Task: estimate the ML-r2SCAN+rVV10 with HSE06 band edges result for a V(110) coating on scheelite-structured CaMoO4(112).
Answer: ΦBn 0.60 eV

Q: What does ML-r2SCAN+rVV10 with HSE06 band edges give for a Cu(001) coating on rock salt-structured NaF(001)?
A: The ΦBn is 3.98 eV.

Q: What does ML-r2SCAN+rVV10 with HSE06 band edges give for a Sb(0001) coating on SnO2-terminated cubic perovskite-structured BaSnO3(001)?
A: The ΦBn is 0.13 eV.

Q: What does ML-r2SCAN+rVV10 with HSE06 band edges give for In(101) on InTaO4(−111) (wolframite structure)?
A: The ΦBn is 1.78 eV.

Task: estimate the ML-r2SCAN+rVV10 with HSE06 band edges result for a CuZn(110) coating on orthorhombic perovskite-structured LaGaO3(120).
Answer: ΦBn 2.37 eV

Q: What does ML-r2SCAN+rVV10 with HSE06 band edges give for a Zr(0001) coating on X1 oxyorthosilicate-structured La2SiO5(−101)?
A: The ΦBn is 1.72 eV.

Task: estimate the ML-r2SCAN+rVV10 with HSE06 band edges result for Ir(111) on ScN(001) (rock salt structure).
Answer: ΦBn 0.08 eV

Q: What does ML-r2SCAN+rVV10 with HSE06 band edges give for a W(110) coating on rutile-structured SnO2(110)?
A: The ΦBn is -0.35 eV.

Q: What does ML-r2SCAN+rVV10 with HSE06 band edges give for a Sn(100) coating on scheelite-structured CaMoO4(001)?
A: The ΦBn is 0.61 eV.

Task: estimate the ML-r2SCAN+rVV10 with HSE06 band edges result for Al(001) on BiOCl(001) (matlockite structure).
Answer: ΦBn 0.01 eV

Q: What does ML-r2SCAN+rVV10 with HSE06 band edges give for a Cu3Au(111) coating on scheelite-structured CaWO4(001)?
A: The ΦBn is 1.33 eV.

Q: What does ML-r2SCAN+rVV10 with HSE06 band edges give for a Na(110) coating on olivine-structured BeAl2O4(100)?
A: The ΦBn is 3.86 eV.